Estimated by a model fitted to DFT

Task: estimate the surrogate hybrid DFT (HSE06) result for In on Al's site next to Zr on Al's site in alpha-Al2O3 (space group R-3c) (remark: shallow levels aren't counted).
Answer: transition level above valence band (0/-1) 6.54 eV